Estimates for ideal, clean interfaces

We ran ML-predicted r²SCAN+rVV10 on a monoclinic Ta6S (001)/hexagonal BN (0001) junction (remark: this method failed a lab check: work of separation) and found that its work of separation is 0.62 J/m².

We ran ML-predicted r²SCAN+rVV10 on Pm-3m PdCu3(111) on P213 RhSi(110) and found that its work of separation is 3.2 J/m².